Estimated by a model fitted to DFT

Formula, Method, Remark, Result
tetragonal InGaAs2(100) [zincblende (110)] covered by cubic magnesium aluminate (110), surrogate r²SCAN+rVV10, -, ideal work of separation (W_sep) 1.1 J/m2
monoclinic molybdenum dioxide (100) covered by orthorhombic Cu3Sn(100), surrogate r²SCAN+rVV10, -, ideal work of separation (W_sep) 1.47 J/m2
orthorhombic Pt2Ge3(100) covered by monoclinic Ir4Si5(10-1), surrogate r²SCAN+rVV10, -, ideal work of separation (W_sep) 3.01 J/m2
P6/mmm LaCu2(10-10) on Im-3m Na(110), surrogate r²SCAN+rVV10, -, ideal work of separation (W_sep) 1.23 J/m2
rock-salt lutetium nitride (100) covered by monoclinic vanadium tetrasulfide (010), surrogate r²SCAN+rVV10, -, ideal work of separation (W_sep) 0.6 J/m2
hexagonal indium nitride (10-10) covered by trigonal palladium thiophosphate (0001), surrogate r²SCAN+rVV10, -, ideal work of separation (W_sep) 0.39 J/m2
P63/mmc Mg(10-10) on I4/mcm Ta2Si(101), surrogate r²SCAN+rVV10, -, ideal work of separation (W_sep) 2.35 J/m2
cubic indium antimonide (110) covered by tetragonal scandium vanadate (101), surrogate r²SCAN+rVV10, -, ideal work of separation (W_sep) 0.46 J/m2
Fm-3m Rh(111) on Pm-3m TaIr3(100), surrogate r²SCAN+rVV10, -, ideal work of separation (W_sep) 6 J/m2
tetragonal barium orthostannate (001) covered by orthorhombic Hf3AlN(021), surrogate r²SCAN+rVV10, this method failed a lab check: work of separation, ideal work of separation (W_sep) 1.41 J/m2
rhombohedral SrZrN2(10-14) covered by β-Mn-type Mo3Al2C(110), surrogate r²SCAN+rVV10, this method failed a lab check: work of separation, ideal work of separation (W_sep) 1.88 J/m2
tetragonal yttrium tetraboride (100) covered by hcp osmium(0001), surrogate r²SCAN+rVV10, -, ideal work of separation (W_sep) 3.17 J/m2
tetragonal copper zinc germanium sulfide (110) covered by cubic HfW2(110), surrogate r²SCAN+rVV10, this method failed a lab check: work of separation, ideal work of separation (W_sep) 3.01 J/m2
orthorhombic SrGd2O4(001) covered by bcc niobium(100), surrogate r²SCAN+rVV10, this method failed a lab check: work of separation, ideal work of separation (W_sep) 2.59 J/m2
trigonal cadmium metaarsenate (10-11) covered by rhombohedral diyttrium carbide (0001), surrogate r²SCAN+rVV10, this method failed a lab check: work of separation, ideal work of separation (W_sep) 4.56 J/m2
I41md NbAs(101) on I-42d AgGaTe2(103), surrogate r²SCAN+rVV10, this method failed a lab check: work of separation, ideal work of separation (W_sep) 1.65 J/m2
matlockite-type lead fluorobromide (001) covered by tetragonal silver gallium sulfide (101), surrogate r²SCAN+rVV10, -, ideal work of separation (W_sep) 0.25 J/m2
gallium(010) in contact with titanium carbide (110) (rock salt structure), surrogate r²SCAN+rVV10, "this method has passed no lab check, and failed one on pairs that react", separation work 3.34 J/m2
δ-Ni2Si(001) covered by cubic Pd16S7(110), surrogate r²SCAN+rVV10, -, ideal work of separation (W_sep) 3.47 J/m2
trigonal titanium diselenide (0001) covered by L21 Co2FeAl(111), surrogate r²SCAN+rVV10, -, ideal work of separation (W_sep) 1.61 J/m2
γ′-Cu3Al(021) covered by C15 YNi2(111), surrogate r²SCAN+rVV10, -, ideal work of separation (W_sep) 3.23 J/m2
P4/mbm V3B2(201) on P63/mmc Nb4AlC3(0001), surrogate r²SCAN+rVV10, -, ideal work of separation (W_sep) 5.16 J/m2
fcc copper(100) covered by cubic Co2MnSi(111), surrogate r²SCAN+rVV10, -, ideal work of separation (W_sep) 3.39 J/m2
tetragonal cadmium germanium arsenide (100) covered by trigonal dititanium oxide (01-11), surrogate r²SCAN+rVV10, this method failed a lab check: work of separation, ideal work of separation (W_sep) 2.34 J/m2
MAX-phase Zr2InN(0001) covered by fluorite-type praseodymium dihydride (110), surrogate r²SCAN+rVV10, -, ideal work of separation (W_sep) 1.99 J/m2
Pb(001) on TaN-ended Ta2N(−12−11) (ε-Fe2N structure), surrogate r²SCAN+rVV10, "this method has passed no lab check, and failed one on pairs that react", separation work 1.83 J/m2
pyrite-type palladium diantimonide (100) covered by hexagonal copper(II) sulfide (0001), surrogate r²SCAN+rVV10, -, ideal work of separation (W_sep) 0.92 J/m2
Pm-3m Pd3Sn(111) on R-3c InF3(0001), surrogate r²SCAN+rVV10, this method failed a lab check: work of separation, ideal work of separation (W_sep) 0.75 J/m2
I4/mmm Sr4As2O(001) on P4/nmm BaHCl(001), surrogate r²SCAN+rVV10, -, ideal work of separation (W_sep) 0.24 J/m2
rhombohedral Pt3Te4(0001) covered by rhombohedral Pt2Te3(0001), surrogate r²SCAN+rVV10, -, ideal work of separation (W_sep) 0.55 J/m2
α-Po(100) covered by cubic trimolybdenum silicide (110), surrogate r²SCAN+rVV10, -, ideal work of separation (W_sep) 2.94 J/m2
bcc molybdenum(100) covered by cubic Pd13Te3(100), surrogate r²SCAN+rVV10, -, ideal work of separation (W_sep) 4.99 J/m2